Predictions of a model fitted to DFT for known or invented materials (not calculations).

melt-quenched amorphous Si$_{31.8}$Mg$_{3.5}$O$_{59.5}$N$_{5.2}$ by an ML model of a learned potential → volumetric mass density 2.3 g cm⁻³
melt-quenched amorphous Ga-Ge-S (30 at.% Ge and 9 at.% S, balance Ga) by an ML model of a learned potential → volumetric mass density 4.7 g cm⁻³
melt-quenched amorphous Se-Te-Si-Ge (31 at.% Te, 18 at.% Si and 9 at.% Ge, balance Se) by an ML model of a learned potential → volumetric mass density 4.0 g cm⁻³
amorphous La82Si18 oxide by an ML model of a learned potential → volumetric mass density 5.6 g cm⁻³
melt-quenched amorphous Si-Se-Ge (34 at.% Se and 10 at.% Ge, balance Si) by an ML model of a learned potential → volumetric mass density 3.6 g cm⁻³
melt-quenched amorphous Se-Ge-Ga (39 at.% Ge and 7 at.% Ga, balance Se) by an ML model of a learned potential → volumetric mass density 4.7 g cm⁻³
melt-quenched amorphous Si$_{20.7}$Y$_{14.9}$Al$_{2.7}$O$_{49.3}$N$_{12.3}$ by an ML model of a learned potential → volumetric mass density 3.7 g cm⁻³
melt-quenched amorphous Te-Ge-Si (9 at.% Ge and 8 at.% Si, balance Te) by an ML model of a learned potential → volumetric mass density 5.3 g cm⁻³
melt-quenched amorphous Si-Al-Ta-Ti-O (cation ratio Si:Al:Ta:Ti = 35:33:26:6) by an ML model of a learned potential → volumetric mass density 3.8 g cm⁻³
melt-quenched amorphous Sb-Si-Se (22 at.% Si and 10 at.% Se, balance Sb) by an ML model of a learned potential → volumetric mass density 5.2 g cm⁻³
amorphous Si50Mg19Al18La13 oxide by an ML model of a learned potential → volumetric mass density 3.1 g cm⁻³
melt-quenched amorphous Si-Se-Ga-Te (30 at.% Se, 8 at.% Ga and 5 at.% Te, balance Si) by an ML model of a learned potential → volumetric mass density 3.7 g cm⁻³
amorphous Ge16Sb11Te73 by an ML model of a learned potential → volumetric mass density 5.6 g cm⁻³
melt-quenched amorphous Al$_{13.6}$Sc$_{13.2}$Si$_{10.8}$Mg$_{2.4}$O$_{52.3}$N$_{7.8}$ by an ML model of a learned potential → volumetric mass density 3.1 g cm⁻³
melt-quenched amorphous Si-Ti-Ta-O (cation ratio Si:Ti:Ta = 43:38:19) by an ML model of a learned potential → volumetric mass density 3.7 g cm⁻³
melt-quenched amorphous Si$_{29.1}$Al$_{5.2}$Y$_{3}$O$_{47}$N$_{15.7}$ by an ML model of a learned potential → volumetric mass density 2.8 g cm⁻³
melt-quenched amorphous Si$_{14.1}$Ta$_{12.4}$Al$_{6.2}$Y$_{1.7}$O$_{54.4}$N$_{11.1}$ by an ML model of a learned potential → volumetric mass density 4.6 g cm⁻³
amorphous Ge36Si17S47 by an ML model of a learned potential → volumetric mass density 2.8 g cm⁻³
melt-quenched amorphous Se-Sb (31 at.% Sb, balance Se) by an ML model of a learned potential → volumetric mass density 5.1 g cm⁻³
melt-quenched amorphous Si$_{28.1}$Ti$_{7}$Al$_{1.9}$O$_{42.8}$N$_{20.2}$ by an ML model of a learned potential → volumetric mass density 2.8 g cm⁻³
melt-quenched amorphous Al-Ti-Si-O (cation ratio Al:Ti:Si = 42:35:23) by an ML model of a learned potential → volumetric mass density 3.1 g cm⁻³
amorphous Si84Ta16 oxynitride with 20% N by an ML model of a learned potential → volumetric mass density 3.3 g cm⁻³
melt-quenched amorphous Se-Sb-Te (26 at.% Sb and 19 at.% Te, balance Se) by an ML model of a learned potential → volumetric mass density 5.2 g cm⁻³
melt-quenched amorphous Si$_{27.3}$Al$_{8.1}$Ta$_{1.5}$O$_{48.6}$N$_{14.5}$ by an ML model of a learned potential → volumetric mass density 2.8 g cm⁻³